Estimates, from a fitted model

ML-estimated volume per atom [Å³]:
LaBaPb₂O₆: 15.73
MgSeGa: 22.0
K₃Re₂OF₁₀ (space group I4/mmm, tetragonal): 15.83
SrAg₂SnSe₄: 26.5
Cs₃W₂BrO₇ (space group P6₃/mmc, hexagonal): 22.9
CaTi(VO₄)₂ (space group C2/m, monoclinic): 13.05
C8H8Cd3K2O16: 11.70
C₇H₅Br₂O₂Te: 14.33
CoPdAl: 13.12
Ce₉P₁₆Br₃: 23.1
Ti₃PH₄O₈: 10.50
CsSmGeTe₄: 37.5
K₂EuSiS₅: 25.5
Ca7Hg6PdO3F24: 13.75
NaEu₂Ta₂S₂O₁₄: 13.12
CaPdH₄Ga (space group P2₁3, cubic): 11.63
FeN2O3Cl4 (space group P21/c): 19.60
Li₆Rh₂Ga (space group Immm, orthorhombic): 14.25
FeBr₂O₄F₄: 14.88
Cd2TeMoO7: 14.77
K₂Li₂Al₁₀O₁₇: 11.80
Sc2Si4Sb3: 20.8
Cu0.98Ni0.02RhO2: 11.68
Sr₂Tb₂In₄O₁₁: 13.61